C5H5N2NaO4 (P-1)
functional: ML-r2SCAN+rVV10
electron effective mass m*: 7 m₀

Ca5N2Se2 (C2/m)
functional: ML-DFT-r2SCAN
electron effective mass m*: 0.4 m₀

C10H15PO2 (P-1)
functional: ML-r2SCAN+rVV10
electron effective mass m*: 6 m₀

Sm9AlGe3S21 (R3)
functional: ML-DFT-r2SCAN
electron effective mass m*: 1.4 m₀

CuVO(AsO4) (Pnma)
functional: ML-r2SCAN+U
electron effective mass m*: 4 m₀

AcOBr (Pnma)
functional: ML-r2SCAN+rVV10
electron effective mass m*: 0.5 m₀

Ca2MnAl2Si4BO16 (P-1)
functional: ML-r2SCAN+U
electron effective mass m*: 16 m₀

Sc2Si2O7 (Pnma)
functional: ML-DFT-r2SCAN
electron effective mass m*: 4 m₀

CuGeF6 (P2_1/c)
functional: ML-DFT-r2SCAN
electron effective mass m*: 17 m₀

TlMgPS4 (R3m)
functional: ML-r2SCAN+rVV10
electron effective mass m*: 0.7 m₀

Tl2CuNbS4 (Fddd)
functional: ML-r2SCAN+rVV10
electron effective mass m*: 1.3 m₀

C5H6OSe (P2_12_12_1)
functional: ML-r2SCAN+rVV10
electron effective mass m*: 3 m₀

BiIrF6 (P-1)
functional: ML-DFT-r2SCAN
electron effective mass m*: 1.4 m₀

SeRuO4 (P63/m)
functional: ML-DFT-r2SCAN
electron effective mass m*: 5 m₀

Sr15Ca5Y8O32 (P-1)
functional: ML-DFT-r2SCAN
electron effective mass m*: 0.6 m₀

Ba4NaLiMo2O11 (Amm2)
functional: ML-DFT-r2SCAN
electron effective mass m*: 1.6 m₀